Estimated by a model fitted to DFT

ML-predicted r2SCAN+rVV10 gives Pm-3m NdCd(110) on Pnma SrIn2O4(001) (remark: this method failed a lab check: work of separation) a work of separation of 2.05 J/m^2.
ML-predicted r2SCAN+rVV10 predicts that La(111)/Mg-terminated aluminium diboride-type MgB2(0001) (remark: this method has passed no lab check, and failed one on pairs that react) has a work of separation of 1.8 J/m^2.
ML-predicted r2SCAN+rVV10 predicts that Ta3AlC2(0001) (P6_3/mmc) deposited on PdAs2(111) (Pa-3) has a work of separation of 3.77 J/m^2.
ML-predicted r2SCAN+rVV10 gives RuO2(101) (P4_2/mnm) deposited on W5Si3(110) (I4/mcm) a work of separation of 3.68 J/m^2.